{"formula": "a-SrCaON (31.3 at.% Sr, 23.6 at.% Ca, 25.7 at.% O and 19.4 at.% N)", "xc": "ML-r2SCAN", "remark": "a learned potential made the glass", "static dielectric constant": 15.9}
{"formula": "amorphous indium germanium aluminum zinc oxide (Ge/(In+Ge+Al+Zn) = 0.19, Al/(In+Ge+Al+Zn) = 0.13, Zn/(In+Ge+Al+Zn) = 0.12)", "xc": "ML-r2SCAN", "remark": "a learned potential made the glass", "static dielectric constant": 13.4}
{"formula": "amorphous Ga88Al12 oxynitride with 48% N", "xc": "ML-r2SCAN", "remark": "a learned potential made the glass", "static dielectric constant": 12.1}
{"formula": "amorphous lead bismuth oxide (Bi/(Pb+Bi) = 0.47)", "xc": "ML-r2SCAN", "remark": "a learned potential made the glass", "static dielectric constant": 20.9}
{"formula": "a-SiHfBON (24.9 at.% Si, 9.8 at.% Hf, 6.1 at.% B, 20.7 at.% O and 38.5 at.% N)", "xc": "ML-r2SCAN", "remark": "a learned potential made the glass", "static dielectric constant": 10.1}
{"formula": "a-LaLuON (33.3 at.% La, 8.3 at.% Lu, 50.2 at.% O and 8.2 at.% N)", "xc": "ML-r2SCAN", "remark": "a learned potential made the glass", "static dielectric constant": 24.8}
{"formula": "amorphous Te55Mo39Ta6 oxide", "xc": "ML-r2SCAN", "remark": "a learned potential made the glass", "static dielectric constant": 22.9}
{"formula": "amorphous N30Si33H37 at 2.855 g/cm³", "xc": "ML-r2SCAN", "remark": "a learned potential made the glass", "static dielectric constant": 8.8}
{"formula": "amorphous aluminum boron silicon oxide (B/(Al+B+Si) = 0.2, Si/(Al+B+Si) = 0.17)", "xc": "ML-r2SCAN", "remark": "a learned potential made the glass", "static dielectric constant": 6.55}
{"formula": "amorphous Si68Al22C10 oxynitride with 33% N", "xc": "ML-r2SCAN", "remark": "a learned potential made the glass", "static dielectric constant": 6.16}
{"formula": "amorphous zirconium lutetium hafnium oxide (Lu/(Zr+Lu+Hf) = 0.35, Hf/(Zr+Lu+Hf) = 0.28)", "xc": "ML-r2SCAN", "remark": "a learned potential made the glass", "static dielectric constant": 19.4}
{"formula": "amorphous Y64Te36 oxide", "xc": "ML-r2SCAN", "remark": "a learned potential made the glass", "static dielectric constant": 17.5}
{"formula": "amorphous Al71In18Ni11 oxide", "xc": "ML-r2SCAN", "remark": "a learned potential made the glass", "static dielectric constant": 10.2}
{"formula": "a-Ga–As–Se–S (20 at.% Ga, 29 at.% As, 7 at.% Se and 44 at.% S)", "xc": "ML-r2SCAN", "remark": "a learned potential made the glass", "static dielectric constant": 11.6}
{"formula": "a-Zr-Si-O (cation ratio Zr:Si = 87:13)", "xc": "ML-r2SCAN", "remark": "a learned potential made the glass", "static dielectric constant": 20.8}
{"formula": "amorphous titanium zirconium barium oxide (Zr/(Ti+Zr+Ba) = 0.38, Ba/(Ti+Zr+Ba) = 0.18)", "xc": "ML-r2SCAN", "remark": "a learned potential made the glass", "static dielectric constant": 21.6}
{"formula": "amorphous hafnium niobium oxide (Nb/(Hf+Nb) = 0.14)", "xc": "ML-r2SCAN", "remark": "a learned potential made the glass", "static dielectric constant": 20.0}
{"formula": "amorphous Sb19Sc5Se65Te11", "xc": "ML-r2SCAN", "remark": "a learned potential made the glass", "static dielectric constant": 22.1}
{"formula": "amorphous B80Ge20 oxide", "xc": "ML-r2SCAN", "remark": "a learned potential made the glass", "static dielectric constant": 3.92}
{"formula": "amorphous hafnium aluminum zirconium oxide (Al/(Hf+Al+Zr) = 0.12, Zr/(Hf+Al+Zr) = 0.06)", "xc": "ML-r2SCAN", "remark": "a learned potential made the glass", "static dielectric constant": 18.4}
{"formula": "amorphous hafnium silicon yttrium oxide (Si/(Hf+Si+Y) = 0.14, Y/(Hf+Si+Y) = 0.08)", "xc": "ML-r2SCAN", "remark": "a learned potential made the glass", "static dielectric constant": 16.5}
{"formula": "a-AlInON (22.4 at.% Al, 22.4 at.% In, 30.9 at.% O and 24.3 at.% N)", "xc": "ML-r2SCAN", "remark": "a learned potential made the glass", "static dielectric constant": 14.4}
{"formula": "amorphous As88Sn12 oxide", "xc": "ML-r2SCAN", "remark": "a learned potential made the glass", "static dielectric constant": 9.0}
{"formula": "amorphous titanium tantalum aluminum oxide (Ta/(Ti+Ta+Al) = 0.39, Al/(Ti+Ta+Al) = 0.12)", "xc": "ML-r2SCAN", "remark": "a learned potential made the glass", "static dielectric constant": 21.1}